non-crystalline indium-tantalum-tellurium-selenium (19 at.% In, 16 at.% Ta, 25 at.% Te and 40 at.% Se)
functional: ML-r2SCAN+rVV10
remark: a learned potential made the glass
energy of formation ΔEf: -0.50 eV atom⁻¹

amorphous Si66Ti34 oxynitride with 7% N
functional: ML-r2SCAN+rVV10
remark: a learned potential made the glass
energy of formation ΔEf: -2.90 eV atom⁻¹

non-crystalline Si28.5Mg14.1O29.8N27.5
functional: ML-r2SCAN+rVV10
remark: a learned potential made the glass
energy of formation ΔEf: -2.04 eV atom⁻¹

non-crystalline Zr21.7Nb14.5O31.9N31.9
functional: ML-r2SCAN+rVV10
remark: a learned potential made the glass
energy of formation ΔEf: -2.37 eV atom⁻¹

amorphous Na38Si24Al23Mg15 oxide
functional: ML-r2SCAN+rVV10
remark: a learned potential made the glass
energy of formation ΔEf: -2.82 eV atom⁻¹

non-crystalline silver-germanium-silicon-tellurium (25 at.% Ag, 16 at.% Ge, 15 at.% Si and 44 at.% Te)
functional: ML-r2SCAN+rVV10
remark: a learned potential made the glass
energy of formation ΔEf: 0.04 eV atom⁻¹

non-crystalline Y23.5Al20.8O34N21.7
functional: ML-r2SCAN+rVV10
remark: a learned potential made the glass
energy of formation ΔEf: -2.73 eV atom⁻¹

non-crystalline cobalt-nitrogen (64 at.% Co and 36 at.% N)
functional: ML-DFT (r2SCAN)
remark: a learned potential made the glass
energy of formation ΔEf: 0.22 eV atom⁻¹

non-crystalline Hf16.2La12.9Al7.7O63.2
functional: ML-r2SCAN+rVV10
remark: a learned potential made the glass
energy of formation ΔEf: -3.67 eV atom⁻¹

non-crystalline Hf21.1Y14.7O64.2
functional: ML-r2SCAN+rVV10
remark: a learned potential made the glass
energy of formation ΔEf: -3.77 eV atom⁻¹

non-crystalline indium-germanium-selenium (12 at.% In, 11 at.% Ge and 77 at.% Se)
functional: ML-r2SCAN+rVV10
remark: a learned potential made the glass
energy of formation ΔEf: -0.19 eV atom⁻¹

amorphous Mg60H16N24 at 3.221 g/cm³
functional: ML-r2SCAN+rVV10
remark: a learned potential made the glass
energy of formation ΔEf: -0.25 eV atom⁻¹